Calculated results with some random noise added

We ran approximate hybrid DFT (HSE06) on interstitial H next to interstitial O in monoclinic HfO2 in P21/c and found that its pair binding energy (positive = bound) for H$_{i}^{+}$ + O$_{i}^{0}$ ⇌ (H$_{i}$–O$_{i}$)$^{+}$ is 0.31 eV.

We ran approximate hybrid DFT (HSE06) on the (Se$_{Si}$ + Ge$_{Si}$) complex in elemental silicon and found that its pair binding energy (positive = bound) for Ge$_{Si}^{0}$ + Se$_{Si}^{+}$ ⇌ (Ge$_{Si}$–Se$_{Si}$)$^{+}$ is 0.32 eV.

When the (V$_{N}$ + Ge$_{Al}$) complex in aluminium nitride is calculated with approximate hybrid DFT (HSE06), the pair binding energy (positive = bound) for Ge$_{Al}^{-}$ + V$_{N}^{-}$ ⇌ (Ge$_{Al}$–V$_{N}$)$^{2-}$ is 2.67 eV.

We ran approximate hybrid DFT (HSE06) on the (V$_{Al}$ + Y$_{Al}$) complex in alpha-aluminium oxide (remark: Y_Al–v_Al can rearrange into a lower defect; v_Al can rearrange into a lower defect) and found that its pair binding energy (positive = bound) for neutral defects is 1.26 eV.

When the (F$_{i}$ + Y$_{Zr}$) complex in monoclinic zirconium oxide in No. 14 is calculated with approximate hybrid DFT (HSE06) (remark: Y_Zr–F_i(0) can rearrange into a lower defect; the host may rearrange around Y_Zr–F_i(0); Y_Zr–F_i can rearrange into a lower defect; the host may rearrange around F_i(0); F_i can rearrange into a lower defect), the pair binding energy (positive = bound) for neutral defects is 2.23 eV.

When the (V$_{N}$ + V$_{B}$) complex in h-boron nitride is calculated with approximate hybrid DFT (HSE06) (remark: v_B can rearrange into a lower defect), the pair binding energy (positive = bound) for V$_{B}^{-}$ + V$_{N}^{+}$ ⇌ (V$_{B}$–V$_{N}$)$^{0}$ is 4.68 eV.

When F on O's site next to N on O's site in HfZrO4 in Pc (an ordered alloy) is calculated with approximate hybrid DFT (HSE06), the pair binding energy (positive = bound) for F$_{O}^{+}$ + N$_{O}^{3+}$ ⇌ (F$_{O}$–N$_{O}$)$^{4+}$ is -0.54 eV.

When the (V$_{Ga}$ + O$_{As}$) complex in gallium(III) arsenide is calculated with approximate hybrid DFT (HSE06) (remark: v_Ga can rearrange into a lower defect), the pair binding energy (positive = bound) for O$_{As}^{+}$ + V$_{Ga}^{2-}$ ⇌ (O$_{As}$–V$_{Ga}$)$^{-}$ is 1.77 eV.